Estimates, from a fitted model

compound | ML-estimated enthalpy of formation ΔH_f [eV/atom]
Sr5TaAs3H6 is -0.82
Ta$_{0.96}$Nb$_{0.04}$C is -0.74
Ca2CdN2 is -0.68
Nb0.885B1.6Sn0.4 is -0.62
Nb$_{2}$V$_{3}$ is -0.06
LuPt is -1.18
Ga4Al is -0.05
NbZr$_{2}$ is -0.06
GeO$_{5}$Sm$_{2}$ is -3.23
Rb2SnF6 is -2.97
Er3AlGe3 is -0.81
Ge$_{4}$Li$_{13}$ is -0.36
Ge$_{3}$Ni$_{10}$ is -0.28
Ge$_{2}$Ru is -0.27
Br$_{2}$O$_{5}$ (space group P2$_{1}$/c, No. 14) is 0.03
Y7Ir3 is -0.66
BClS is -0.72
ClSTb (space group P4/nmm, No. 129) is -2.47
F$_{2}$RbTl (space group I4/mcm, No. 140) is -2.24
HoAl2I9 is -1.06
NiTl$_{2}$ is 0.07
PtRu$_{6}$ is -0.01
Ti2Mn is -0.13
Cr$_{1.98}$O$_{0.24}$Se$_{2.76}$ is -0.78